Approximate values from a learned model (not calculations).

ML-r2SCAN+rVV10 predicts that Ba$_{2}$CdHfSe$_{5}$ in Cmc2$_{1}$ (at 300 K) has a four phonon percent of heat carrying phonons scattering of 10.7. ML-r2SCAN gives Ba$_{2}$Sn$_{2}$As$_{3}$P in C2 (at 300 K) a four phonon percent of heat carrying phonons scattering of 13.9. ML-r2SCAN predicts that SrCa$_{3}$LaSeF$_{9}$ in P4/nmm (at 300 K) has a four phonon percent of heat carrying phonons scattering of 10.7. ML-r2SCAN predicts that BF$_{3}$ in Im$\bar{3}$ (at 300 K) has a four phonon percent of heat carrying phonons scattering of 36.0.